{"formula": "indium arsenide–In0.5Al0.25Ga0.25As heterointerface, pseudomorphic on InP(110)", "xc": "ML-HSE06 + SOC", "remark": "this method failed a lab check", "barrier height for holes going from InAs to In0.5Al0.25Ga0.25As [eV]": 0.33}
{"formula": "In0.0625Al0.9375As–Al0.875Ga0.125As0.3125Sb0.6875 heterointerface, pseudomorphic on GaAs(110)", "xc": "ML-HSE06 + SOC", "remark": "this method failed a lab check", "barrier height for holes going from In0.0625Al0.9375As to Al0.875Ga0.125As0.3125Sb0.6875 [eV]": -1.04}
{"formula": "Ga7Li3Se8Sn2(011) slab", "sg": "P1", "xc": "ML-DFT (r2SCAN)", "surface energy γ [J m-2]": 0.46}
{"formula": "amorphous As25Ga20Te55", "xc": "ML-r2SCAN+rVV10", "remark": "a learned potential made the glass", "formation energy [eV per atom]": -0.08}
{"formula": "SrZn2Ga2", "sg": "P21/m", "case": "(10-1) surface", "xc": "ML-DFT (r2SCAN)", "WF [eV]": 3.47}
{"formula": "Li6GeSbSe2", "sg": "Cmmm", "xc": "ML-DFT (r2SCAN)", "unscreened plasma frequency [eV]": 3.66}
{"formula": "AlF2NSeSi", "sg": "P2_1/c", "xc": "ML-r2SCAN+rVV10", "effective mass of a hole (m*h) [m_0]": 0.95}
{"formula": "Zn3Be2S5", "sg": "Cm", "xc": "ML-hybrid DFT (HSE06)", "predicted bandgap [eV]": 4.17}
{"formula": "Fm-3m lanthanum bismuthide (100)/Cmc2_1 disilicon dinitride oxide (110) interface", "xc": "ML-r2SCAN+rVV10 with HSE06 band edges", "remark": "this method failed a lab check", "electron Schottky barrier [eV]": 3.72}
{"formula": "GaAs0.625P0.125Sb0.25–In0.125Al0.875As heterointerface, pseudomorphic on GaAs(110)", "xc": "ML-HSE06 + SOC", "remark": "this method failed a lab check", "barrier height for holes going from GaAs0.625P0.125Sb0.25 to In0.125Al0.875As [eV]": 0.76}
{"formula": "Mg2STe", "sg": "P3m1", "case": "Te monovacancy", "xc": "ML-DD-RSH-CAM", "remark": "further charges may be stable", "charge-state transition level (+1/0) referenced to the VBM [eV]": 1.86}
{"formula": "CaF12K4NiSr2", "sg": "Pnma", "xc": "ML-DFT (r2SCAN)", "clamped-ion permittivity ε∞ computed with the r2SCAN functional": 2.07}
{"formula": "NbReSc(11-21) slab", "sg": "P-62m", "xc": "an ML model of the study of adsorption in HSE06+D4 (starting from r2SCAN's structures)", "NH3 adsorption energy (HSE06+D4) [eV]": -1.48}
{"formula": "AlGa2Ti(110) slab", "sg": "I-4m2", "xc": "ML-DFT (r2SCAN)", "surface energy γ [J m-2]": 1.62}
{"formula": "Br12Cs3K2RbSc2", "sg": "P-1", "xc": "ML-r2SCAN+U", "predicted bandgap [eV]": 3.71}
{"formula": "Pt7Rh16Y", "sg": "Cm", "case": "neutral Y monovacancy, Y-rich limit", "xc": "ML-DFT (r2SCAN)", "formation energy E_f [eV]": 5.14}